Surrogate-model predictions

Compound; Method; Remark; Work of separation [J/m²]
Cmcm NiB(010) on R-3m CuRhO2(01-12); surrogate r²SCAN+rVV10; this method failed a lab check: work of separation; 2.5
P6/mmm VB2(10-11) on I4/m Ta4N5(100); surrogate r²SCAN+rVV10; -; 2.5
Pm3̄m HfRu(110)/P6̄m2 LiPd(101̄0) junction; surrogate r²SCAN+rVV10; -; 3.8
Pm-3m TiIr3(110) on Pm-3m ScPd3(111); surrogate r²SCAN+rVV10; -; 3.8
Fm3̄m Ir(100)/P6₃mc CdSe(101̄0) junction; surrogate r²SCAN+rVV10; this method failed a lab check: work of separation; 2
Pm-3n Nb3Ge(110) on P42/mnm MoO2(001); surrogate r²SCAN+rVV10; -; 3.6
Pbcm PbO(100)/F4̄3m ZrCoBi(110) junction; surrogate r²SCAN+rVV10; -; 0.5
Pm3̄m HoMg(110)/Pnma MoO₃(100) junction; surrogate r²SCAN+rVV10; this method failed a lab check: work of separation; 4.8
Ag(001)/Ta₂C(0001) (anti-CdI2 structure) interface; surrogate r²SCAN+rVV10; this method has passed no lab check, and failed one on pairs that react; 3.3
Pm-3m NbIr3(100) on Fm-3m La(111); surrogate r²SCAN+rVV10; -; 4.2
Pm-3m PdCu3(100) on P4/mmm TiAlN2(001) [rock salt (100)]; surrogate r²SCAN+rVV10; -; 2.6
Fm3̄m Ir(111)/P3̄m1 AgScSe₂(101̄2) junction; surrogate r²SCAN+rVV10; this method failed a lab check: work of separation; 1.9
Fm3̄m Ag(111)/R3̄m NaHoS₂(101̄1) junction; surrogate r²SCAN+rVV10; this method failed a lab check: work of separation; 0.8
R3̄m Y₂C(101̄4)/R3̄c LaAlO₃(011̄2) junction; surrogate r²SCAN+rVV10; this method failed a lab check: work of separation; 1.5
Pm3̄m TmTl(110)/P3̄m1 SrZn₂P₂(0001) junction; surrogate r²SCAN+rVV10; this method failed a lab check: work of separation; 1.6
I4/mmm In(110)/P4/mbm Hf₃Si₂(100) junction; surrogate r²SCAN+rVV10; -; 2.4